Machine-learning estimates (not simulated directly):

ML-r2SCAN+rVV10 run on orthorhombic SnLi2GeTe4 (No. 42) finished: bulk modulus = 25.0 GPa
ML-DFT (r2SCAN) run on tetragonal Mn3VC (No. 123) finished: bulk modulus = 117 GPa
ML-DFT (r2SCAN) run on tetragonal BiZnIr (No. 139) finished: bulk modulus = 97 GPa
ML-DFT (r2SCAN) run on orthorhombic Zr3N (No. 65) finished: bulk modulus = 135 GPa
ML-DFT (r2SCAN) run on orthorhombic GaYCaGeSe5 (No. 36) finished: bulk modulus = 41.7 GPa
ML-DFT (r2SCAN) run on rhombohedral Ga3Au4AgY2 (No. 166) finished: bulk modulus = 104 GPa
ML-r2SCAN+rVV10 run on tetragonal Mg5Ge3Hf2P10 (No. 82) finished: bulk modulus = 71 GPa
ML-r2SCAN+U+rVV10 run on monoclinic MgRb3Cl5 (No. 15) finished: bulk modulus = 18.7 GPa
ML-DFT (r2SCAN) run on orthorhombic Zn6BaSr5 (No. 65) finished: bulk modulus = 26.7 GPa
ML-DFT (r2SCAN) run on tetragonal SnPt2Hf5 (No. 140) finished: bulk modulus = 143 GPa
ML-r2SCAN+rVV10 run on monoclinic C4H7BrINS2 (No. 9) finished: bulk modulus = 11.2 GPa
ML-DFT (r2SCAN) run on Sc3AlO (Pm-3m) finished: bulk modulus = 110 GPa